Surrogate-model predictions for known or invented materials (not simulated directly).

Calculations on C10H24V2NiO6 (C2, no. 5) with ML-HSE yield a predicted E_gap of 3.93 eV.
With ML-HSE, we obtain for barium monogermanide (BaGe) (P2_12_12_1, no. 19) a predicted E_gap of 0.16 eV.
Calculations on Ir7Ge8SbO28 (P1, no. 1) with an ML model of an optimally tuned hybrid with spin-orbit coupling yield a predicted E_gap of 2.61 eV.
Calculations on CsLa2F8 (Cmmm, no. 65) with ML-HSE yield a predicted E_gap of 0.58 eV.
With ML-GW (G₀W₀@r²SCAN), we obtain for CdIn2Se2 (R-3m, no. 166) a predicted E_gap of 0.66 eV.
With ML-HSE06+D3, we obtain for CuAlZn2P4 (I-42m) a predicted E_gap of 0.69 eV.
With ML-HSE, we obtain for Sb3As9O26 (P4/ncc, no. 130) a predicted E_gap of 4.55 eV.
Calculations on YSb3Se6 (Pmn2_1, no. 31) with ML-HSE yield a predicted E_gap of 1.31 eV.
Calculations on Li6Sr2PbO6 (R-3, no. 148) with ML-HSE yield a predicted E_gap of 4.32 eV.
Calculations on MgSi2B12 (P6_3/mmc, no. 194) with ML-HSE yield a predicted E_gap of 2.26 eV.
Calculations on CrMnSe (C2/m) with ML-HSE yield a predicted E_gap of 0.44 eV.
Calculations on Ag9S11 (C2/m, no. 12) with ML-HSE yield a predicted E_gap of 0.00 eV.
With ML-HSE, we obtain for Mg4Cu3Os(HSiO4)4(SiO4)4·8H2O (P1) a predicted E_gap of 2.83 eV.
With ML-HSE, we obtain for K2Al3Ag4O6 (Pm, no. 6) a predicted E_gap of 0.00 eV.
With ML-HSE, we obtain for Ti5Mn9Ge10Se32O16 (Cm) a predicted E_gap of 0.27 eV.
Calculations on (Ag2S)2(La4S4) (P-1, no. 2) with ML-HSE yield a predicted E_gap of 1.21 eV.
With ML-HSE, we obtain for TcMg3Po4 (Pban, no. 50) a predicted E_gap of 0.89 eV.
With ML-HSE, we obtain for SrScAlTiO6 (P2_1/c, no. 14) a predicted E_gap of 5.18 eV.
Calculations on Li3InTe3 (R-3, no. 148) with an ML model of an optimally tuned hybrid with spin-orbit coupling yield a predicted E_gap of 2.05 eV.
Calculations on SrCaMgP2 (Cmc2_1, no. 36) with ML-HSEsol yield a predicted E_gap of 1.71 eV.
With ML-HSE, we obtain for Zn3S2I2 (C2/m, no. 12) a predicted E_gap of 2.95 eV.
With ML-G0W0 with spin-orbit coupling, we obtain for Ca6Y2Al4Sn3Se8 (Cm, no. 8) a predicted E_gap of 0.78 eV.
With ML-HSE, we obtain for Ce3ZrS6 (Im-3m, no. 229) a predicted E_gap of 0.00 eV.
Calculations on Y4N2O3 (C2/m, no. 12) with ML-HSE yield a predicted E_gap of 3.05 eV.